| formula | symmetry | case | method | remark | result |
|---|---|---|---|---|---|
| P-6m2 ZrTe(10-10) on Fm-3m Au(111), fit 2 | - | - | ML-r2SCAN+rVV10 | this method failed a lab check | ideal work of separation 0.96 J/m2 |
| monoclinic WBi₂Ag₂O₇ | Cc | - | ML-DFT-r2SCAN | - | bulk elastic modulus 57 GPa |
| film of Cd(0001) on HfO₂(101) (tetragonal zirconia type) | - | - | ML-r2SCAN+rVV10 with HSE06 band edges | - | φ_Bn 1.82 eV |
| film of Ni(111) on TiO2-terminated cubic perovskite-type SrTiO₃(001) | - | - | ML-r2SCAN+rVV10 with HSE06 band edges | - | φ_Bn 0.40 eV |
| Tl in Ni at 600 K | - | - | ML-DFT-r2SCAN | - | free energy change per solute atom on segregation from the bulk to grain boundaries -0.98 eV |
| BiSc₀.₅Lu₀.₅O₃–BaHf₀.₇₅Ti₀.₂₅O₃ heterointerface, pseudomorphic on SrTiO₃(001) | - | - | an ML model of a dielectric-dependent hybrid + SOC | this method failed a lab check | barrier height for holes going from BiSc₀.₅Lu₀.₅O₃ to BaHf₀.₇₅Ti₀.₂₅O₃ 1.32 eV |
| a-SiO₂/crystalline TiC interface | - | - | ML-DFT-r2SCAN | a learned potential made the glass | rigid work of separation 0.81 J/m2 |
| PbTiO₃–AgTaO₃ heterointerface, pseudomorphic on Sr₀.₅Ca₀.₅HfO₃(001) | - | - | an ML model of a dielectric-dependent hybrid + SOC | this method failed a lab check | barrier height for electrons going from PbTiO₃ to AgTaO₃ 0.43 eV |
| tetragonal HgLi₂SiSe₄ | I-42m | (101) surface | ML-DFT-r2SCAN | - | surface energy σ 0.35 J/m2 |
| trigonal Ru₃Pb₃O₁₀ | P3 | (10-11) surface | ML-RPBE | - | RPBE adsorption energy of Cl -0.36 eV |
| a-ZrO₂/CuBe interface | - | - | ML-DFT-r2SCAN | a learned potential made the glass | rigid work of separation 2.66 J/m2 |
| tetragonal Mg₂Co₂Np | I4/mmm | - | ML-DFT-PBEsol | - | resistivity ρ at 300 K 38.6 μΩ cm |
| ZrRuSi contact to β-Ga₂O₃(100) | - | - | ML-r2SCAN with HSE06 band edges | this method failed a lab check | φ_Bn 0.20 eV |
| amorphous germanium-silicon-antimony-tellurium (4 at.% Ge, 20 at.% Si, 3 at.% Sb and 73 at.% Te) | - | - | ML-r2SCAN with HSE06's shift | a learned potential made the glass; this method failed a lab check | estimated Tauc bandgap E_g 0.89 eV |
| P63/mmc Cr2AlC(0001) on Ia-3d Y3Al5O12(100) | - | - | ML-r2SCAN+rVV10 | this method failed a lab check | ideal work of separation 1.76 J/m2 |
| CaAu₅ contact to InGaP₂(001) | - | - | ML-DFT-r2SCAN | - | γ_int 0.10 J/m2 |